Estimates for ideal, clean interfaces

[ML-estimated r²SCAN+rVV10] AgAuF4 (100)/BaMoO4 (001) interface: W_sep = 0.57 J/m²
[ML-estimated r²SCAN+rVV10] PdTe (10-10)/Pt (110) interface: W_sep = 2.54 J/m²
[ML-estimated r²SCAN+rVV10] Pt (001)/cubic perovskite-structured SrMoO3 (110) stack (remark: this method has passed no lab check, and failed one on pairs that react): W_sep = 2.28 J/m²
[ML-estimated r²SCAN+rVV10] NaMgF3 (001)/GdGaO3 (100) interface: W_sep = 2.28 J/m²